Estimates, from a fitted model

# ML-estimated polycrystalline Young's modulus [gigapascals]; ML-estimated total thermal conductivity [W/(m K)]; ML-estimated Debye temperature [K]; ML-estimated average atomic volume [Å³]
Co1.15Cr0.85FeGe 190 5.7 370 11.81
Mn₀.₀₈TeSi₀.₉₂ 49 2.4 220 27.4
ONbV 290 31 520 12.46
triclinic GaH₁₃N₂O₄ [P1̄, #2] 28 1.8 380 8.34
AsCN6H3 [P-1] 24 2.7 300 11.19
Zr₄TlH₂N₄ 170 17 380 12.99
Ta₀.₈₅Nb₀.₁₅C₀.₉₉ 512 45 610 10.95
Mn₂AuSi₂ 180 15 360 14.48
RhSb₁₂ 74 7.3 210 28.0
TaC0.9741O0.0199 504 54 590 10.96
Ti₀.₂CW₀.₈ 572 42 650 10.38
ZnS₃ 47 2.2 270 21.1
Bi₃Al₅Se₁₂ 43 0.8 200 26.3
CeCuSb 100 2.5 260 24.2
FeMo 270 17 430 13.24
LaAl0.16Ni4.84 160 31 370 14.40
Hf₀.₁₉Nb₀.₈₁B₂ 539 75 800 9.10
cubic CoSb₀.₈As₂.₂ [Im3̄, #204] 190 10 370 18.66
TiHf4SiN4 350 15 450 12.44
Pr₀.₉₂Ce₀.₀₈B₅.₈₇ 260 65 680 10.13
Ru23C6 360 21 450 12.11
YTaC 160 19 320 17.09
Hf₀.₂Ge₀.₈O₁.₉₇ 260 6.9 590 10.25
V₃Ga₂Fe₄W₂ 270 13 430 13.04